Within ML-DFT-r2SCAN, the (100) surface plane of orthorhombic Sc₂MgO₄ (space group Cmcm, no. 63) is found to have a surface energy γ of 1.49 J m⁻². A substitutional carbon impurity at the oxygen site in monoclinic yttrium pentaphosphate (space group C2/c, no. 15) (in the growth that favours it most) was studied in ML-r2SCAN with HSE06 band edges (remark: further charges may be stable), where its defect formation enthalpy with the Fermi energy at midgap equals 3.90 eV. Within ML-DFT-r2SCAN, amorphous Ni₆₄Y₃₂Ta₄ (remark: a learned potential made the glass; the modulus is about 15% above a fully relaxed glass's) is found to have a Young's modulus E of 72 GPa. Within ML-DFT-r2SCAN, the (103) surface plane of orthorhombic Sc₃Se₂S (space group Immm, no. 71) is found to have a vacuum work function of 2.96 eV. Al(001)/VC(001) was studied in ML-r2SCAN+rVV10 (remark: this method failed a lab check), where its W_sep equals 1.87 J m⁻². A sodium vacancy defect in orthorhombic AuNaSe (space group Cmcm, no. 63) (in the growth that favours it most) was studied in ML-r2SCAN+rVV10 with HSE06 band edges (remark: further charges may be stable), where its defect formation enthalpy with the Fermi energy at midgap equals 0.08 eV. Within ML-HSEsol, tetragonal V₂Ga₃TaTe₂ (space group P4̄m2, no. 115) is found to have an estimated band gap Eg of 0.00 eV. Within an ML model of the study of a defect (r2SCAN, against HSE06's band edges), interstitial H in Sr6Si2O (space group P21/c) (remark: further charges may be stable) is found to have a mid-gap defect formation energy in the most favourable chemical-potential limit of 0.05 eV.